# Machine-learning estimates for real and hypothetical materials (not simulated directly)

Crystal, Symmetry, Functional, εs
orthorhombic Hf₅CaO₁₁, Cmcm, ML-r2SCANh, 16.4